Estimates for ideal, clean interfaces

estimated r2SCAN+rVV10 run on Fd-3m NdPt2(110) on I4/mcm Mo5Si3(110) finished: interfacial work of separation = 3.69 J/m²
estimated r2SCAN+rVV10 run on wurtzite CuI(10-10) covered by monoclinic NbAs2(10-1) (remark: this method failed a lab check: work of separation) finished: interfacial work of separation = 0.57 J/m²